Estimates, from a fitted model

For each compound: ML-estimated average volume per atom [Å³ per atom]; ML-estimated formation energy [eV/at.]; ML-estimated linear thermal expansion coefficient [10⁻⁶/K]; ML-estimated bulk modulus [GPa]
cobaltomenite (CoH4SeO5) = 9.86 -1.0 21.6 38
Sr2TaO3N = 14.62 -2.8 10.6 140
TlC3K3O = 23.0 -0.34 24.7 24
Sr2LiInSb4O10 = 16.30 -2.0 14.2 49
La4KRb2O2 = 38.6 -1.2 24.1 19
PrGe5Ga (Pnma, orthorhombic) = 20.7 -0.34 14.6 72
BaH8I2O4 = 15.16 -1.2 26.8 18
K2NaH3S3 = 21.8 -0.9 29.1 14